Estimates for ideal, clean interfaces

When cubic Fe(111)/rhombohedral B6As(0001) is calculated with surrogate r²SCAN+rVV10 (remark: this method failed a lab check: work of separation), the work of separation is 3.4 J/m².
When Al(001) on KBr(001) (rock salt structure) is calculated with surrogate r²SCAN+rVV10 (remark: this method failed a lab check: a work of adhesion's change between two substrates), the work of separation is 0.3 J/m².
When α-V3S(100)/hexagonal YCu5(11-21) is calculated with surrogate r²SCAN+rVV10, the work of separation is 2.9 J/m².
When cubic Ir(111)/hexagonal BaNiO3(11-20) is calculated with surrogate r²SCAN+rVV10 (remark: this method failed a lab check: work of separation), the work of separation is 1.9 J/m².
When P42/mnm MoO2(101) on I4/m Ti5Te4(100) is calculated with surrogate r²SCAN+rVV10, the work of separation is 1.4 J/m².
When L21 Co2FeAl(111)/cubic RbBr(110) is calculated with surrogate r²SCAN+rVV10 (remark: this method failed a lab check: work of separation), the work of separation is 0.5 J/m².
When cubic BaF2(110)/cubic SrN2O6(110) is calculated with surrogate r²SCAN+rVV10, the work of separation is 0.5 J/m².
We ran surrogate r²SCAN+rVV10 on P63/mmc Hf(0001) on P21/c MoO2(010) and found that its work of separation is 4.3 J/m².
We ran surrogate r²SCAN+rVV10 on α-BiNbO4(010)/hexagonal Al5C3N(0001) and found that its work of separation is 0.6 J/m².
When tetragonal Cu2CdSiTe4(001)/cubic RbMnF3(100) is calculated with surrogate r²SCAN+rVV10, the work of separation is 0.5 J/m².
We ran surrogate r²SCAN+rVV10 on tetragonal SrNb4O6(001)/rhombohedral KDyS2(10-14) (remark: this method failed a lab check: work of separation) and found that its work of separation is 1.3 J/m².
When Pm-3m HfIr3(110) on Cmcm Sr2Ta2O7(010) is calculated with surrogate r²SCAN+rVV10 (remark: this method failed a lab check: work of separation), the work of separation is 1.7 J/m².
When rhombohedral SrCN2(01-12)/orthorhombic SrGd2O4(001) is calculated with surrogate r²SCAN+rVV10, the work of separation is 0.9 J/m².
When tetragonal Ti5Se4(110)/trigonal Co2AlSi2(11-20) is calculated with surrogate r²SCAN+rVV10, the work of separation is 1.5 J/m².
We ran surrogate r²SCAN+rVV10 on tetragonal Ti5Si4(001)/cubic Li2AgSb(110) (remark: this method failed a lab check: work of separation) and found that its work of separation is 1.8 J/m².
When cubic ZrN(100)/rhombohedral BaSnF6(11-20) is calculated with surrogate r²SCAN+rVV10 (remark: this method failed a lab check: work of separation), the work of separation is 2.1 J/m².